Machine-learning estimates, not calculations

alpha-quartz SiO2 [P3221], Al on Si's site next to interstitial Fe | ML-estimated HSE06 | binding energy (positive if they attract) (Al_Si(-1) + Fe_i(+2) → Al_Si–Fe_i(+1)) 2.94 eV